A fitted model's guesses for real and hypothetical materials

compound; method; remark; electron barrier [eV]
Fm-3m Ir(110) on Fd-3m ZnGa2O4(110); ML-r2SCAN+rVV10 with HSE06 band edges; this method failed a lab check; 1.33